interface between Ta₂Ni and CdTe(001)
functional: ML-r2SCAN meta-GGA
interfacial energy: 0.94 J/m²

interface between YAu and ZnSe(110)
functional: ML-r2SCAN meta-GGA
interfacial energy: -1.07 J/m²

interface between Mg₂Y and AlGaAs₂(001)
functional: ML-r2SCAN meta-GGA
interfacial energy: -1.05 J/m²

interface between Ru₂B₃ and ZnO(000-1)
functional: ML-r2SCAN meta-GGA
interfacial energy: 0.33 J/m²

interface between La and AlSb(001)
functional: ML-r2SCAN meta-GGA
interfacial energy: -2.72 J/m²

interface between ErGa₂ and Si(110)
functional: ML-r2SCAN meta-GGA
interfacial energy: 0.71 J/m²

interface between HfRh and SiGe(110)
functional: ML-r2SCAN meta-GGA
interfacial energy: 0.20 J/m²

interface between Ru₂Si and AlAs(001)
functional: ML-r2SCAN meta-GGA
interfacial energy: 1.13 J/m²